Estimates for ideal, clean interfaces

R3m MoS2(0001) on Cmc21 Ge2ON2(110) was studied in estimated r2SCAN+rVV10, where its interface separation energy equals 0.4 J/m².